| Formula | Space group | Method | Remark | Result |
|---|---|---|---|---|
| LaScAl2B3C3 | Cmcm, #63 | ML-DFT (r2SCAN) | - | speed of sound (transverse waves) 5.07 km s⁻¹ |
| amorphous Si73Au27 oxide | - | ML-r2SCAN+rVV10 | a learned potential made the glass | average bond length 1.780 Å |
| Ce3La6Sb5 | Pmmn, #59 | ML-DFT (r2SCAN) | - | highest spin moment in any atom-centred sphere 0.98 Bohr magnetons |
| CeSI | P4/nmm, #129 | ML-r2SCAN+rVV10 | - | splitting between the top valence band and the next same-spin band 0.000 eV |
| P-4m2 InGaSb2(100) [zincblende (110)] on F-43m GaAs(111)A, fit 3 | - | ML-r2SCAN+rVV10 | - | shortest film–substrate distance 2.52 Å |
| BaLa2SnHg4 | R-3m | ML-DFT (r2SCAN) | - | mass per unit volume 9.3 g/cc |
| C6H18Cl4P2W | P21/c, #14 | ML-r2SCAN+rVV10 | - | splitting between the lowest and second-lowest conduction bands 0.00 eV |
| CuGe6 | Cmcm, #63 | ML-DFT (r2SCAN) | - | atomic volume 21.0 A^3/atom |